Mo4Mn3TiC4 [Cmcm] by ML-DFT (r2SCAN) → fraction of incident sunlight absorbed by an opaque specimen 41.5 %
Ga4PtRhSc2 [Amm2] by ML-DFT (r2SCAN) → fraction of incident sunlight absorbed by an opaque specimen 42.7 %
YCa3Sr2Si6 [Cmmm] by ML-DFT (r2SCAN) → fraction of incident sunlight absorbed by an opaque specimen 58.8 %
GaAu3Ca2 [Imm2] by ML-DFT (r2SCAN) → fraction of incident sunlight absorbed by an opaque specimen 35.5 %